Machine-learning estimates, not calculations

crystal  space group  system  theory  result
β-silicon nitride  P63/m  iron–tin complex (Fe_{Si}–Sn_{Si})  estimated HSE06  binding energy (positive if they attract) (Fe_Si(+1) + Sn_Si(0) → Fe_Si–Sn_Si(+1)) 0.12 eV
GaSb (gallium antimonide)  -  copper–fluorine complex (Cu_{i}–F_{i})  estimated HSE06  binding energy (positive if they attract) (Fermi level at mid-gap) 0.39 eV
beta-Ga2O3  C2/m  Ta on Ga's site next to interstitial Ga  ML-HSE06  binding energy (positive if they attract) (between neutral defects) 0.69 eV
rutile germanium dioxide  P42/mnm  carbon–titanium complex (C_{O}–Ti_{Ge})  estimated HSE06  binding energy (positive if they attract) (C_O(-1) + Ti_Ge(0) → C_O–Ti_Ge(-1)) -0.35 eV